Estimated by a model fitted to DFT

{"compound": "monoclinic Co2Al9(001) on top of trigonal CuScS2(11-20)", "method": "ML-estimated r2SCAN+rVV10", "remark": "this method failed a lab check: work of separation", "interfacial work of separation [J m⁻²]": 1.69}